Provenance: each value below was estimated by a machine-learned model emulating the named method, and none was calculated or measured. Some random noise has been added.

What does surrogate r2SCAN give for the segregation energy (best interface site versus semiconductor bulk, negative values favour pile-up) of an extra Mo atom between lattice sites at the boundary between Si(001) and a film of amorphous Lu0.8Ti0.2O1.6 (remark: an idealized interface; a learned potential made the glass)? 0.1 eV.
Surrogate HSE06 neutral complex binding energy for C substituting for Si in the first coordination shell of an interstitial S atom in α-quartz SiO2: 2.1 eV.
Surrogate r2SCAN+rVV10 puts the relaxed work of separation (cost per unit area of detaching the film, with the impurity on the more favourable face) for the Sr(111)/Ta-ended Ta2N(10-11) (ε-Fe2N structure) stack with Ti impurities at 9.4e14 cm⁻² between the layers (remark: this method has passed no lab check, and failed one on pairs that react) at 1.53 J/m².
System: the ZrVSi (relaxed from COD 9008332)/Si(110) heterointerface hosting the Te_Si substitutional defect (remark: an idealized interface); functional: surrogate r2SCAN; dopant segregation energy: about -2.20 eV.
Estimated binding energy for N occupying one Ge site adjacent to a substitutional Ba atom in Ge (Fd-3m) (remark: all defects neutral) (surrogate HSE06): about 2.93 eV.
Going by surrogate r2SCAN, the impurity-modified work of separation for the Au(111)/Pt-ended delafossite-type PtCoO2(0001) interface after the addition of B at an areal density of 8.3 nm^-2 (remark: not checked against measurements) should be 1.8 J/m2.
Within surrogate r2SCAN+rVV10, the interfacial work of separation (both surfaces relaxed, impurity retained by the one that binds it more strongly) for the RuAl(110)/β-gallia-type Al2O3(100) interface with C at a dose of 8.2e14 cm^-2 (remark: this method failed a lab check: a work of adhesion's change between two substrates) comes to 0.4 J/m2.
The table lists the surrogate HSE06 defect-defect binding energy for one Y atom in place of a host Hf atom paired with Cr at an interstitial site at nearest-neighbour distance in HfO2 (P21/c) (remark: all defects neutral) as about 5.16 eV.
In surrogate r2SCAN, the segregation energy per dopant atom associated with Al substituting for Ge at the buried interface of Nb5Si3-covered Ge(111) (remark: an idealized interface) is -0.5 eV.
In this work, the pair stabilization energy (energy saved by combining two neutral defects into a neutral complex) for one Sr atom in place of a host Ge atom and the Ga_Si substitutional defect in adjacent positions in the SiGe, ordered as zinc blende (the real alloy is random) lattice at the surrogate HSE06 level is 0.9 eV.
We consider a single Mg atom replacing Si as a nearest neighbour of interstitial B in silicon, for which the surrogate HSE06 binding energy (drop in energy from two distant neutral defects to one neutral pair) is 3.9 eV.
The entry for Al at an interstitial site next to C substituting for O in rutile SnO2 (remark: all defects neutral) records the surrogate HSE06 pairwise binding energy as 2.7 eV.
The energy of segregation (dopant at the optimal interface site minus dopant in the semiconductor) for the CaGe/Ge(001) interface with the Zn interstitial (remark: an idealized interface), according to surrogate r2SCAN, is about -1.48 eV.
The neutral-pair binding energy for the B-on-N substitution as a nearest neighbour of one Pd atom in an interstitial position in orthorhombic Si2N2O, according to surrogate HSE06, is about 5.0 eV.
